orthorhombic diantimony trioxide (Pccn, No. 56), fluorine atom occupying an oxygen lattice site (F_O), at the defect's most favorable μ limit; ML-r²SCAN with HSE06 band edges (remark: further charges may be stable); charge-state +1 formation energy (EF at the VB maximum): -1.68 eV
TbHf5Al3NiBi (Pm); ML-r2SCAN meta-GGA; elastic modulus (E): 146 GPa
AgZn2F6 (P4_2/mnm, No. 136); ML-r2SCAN meta-GGA; zero-point vibrational energy: 44.1 meV/atom
barium monoaluminate (P2_12_12_1, No. 19); ML-r2SCAN meta-GGA; electron DOS mass mde: 0.43 m_0
NaCuS2 (Cmcm, No. 63); ML-r²SCAN + SOC; r2SCAN Eg w/ SOC: 0.41 eV
Lu3ZnN (Imma, No. 74); ML-r2SCAN meta-GGA; ε2 at 3 eV excluding the intraband (Drude) term: 12.0
ordered Li2Mg0.5Cd0.5S3 (P4/mmm, No. 123); ML-r2SCAN meta-GGA; hole-polaron mass m_pol: 1.68 m_0
La2PIr4 (P1, No. 1); ML-r2SCAN meta-GGA; spin polarization at EF: 2 %
P17H15NO4Cr (P-1, No. 2); ML-r²SCAN+rVV10; electron DOS mass mde: 5.8 m_0
Ca3GaN3 (Cmcm, No. 63); ML-r2SCAN meta-GGA; hole effective mass along c: 1.04 m_0
junction between Si1−xGex (x = 0.9375) and In0.375Al0.625As0.6875Sb0.3125 grown on GaAs(110); ML-HSE06 + SOC; predicted band gap Eg of the second layer: 0.95 eV
calcium chloride iodide (P2_1/m, No. 11); ML-r²SCAN+rVV10 shifted to the HSE06 gap; Abbe number: 29.7